# Values estimated by a neural network for known or invented materials (not calculations)

With ML-HSE06 on a learned potential's paths, we obtain for silver diffusion via vacancies in Ag2B2OS3 (space group C2) (ion charge: 1, path: the easiest) a migration barrier of 0.20 eV.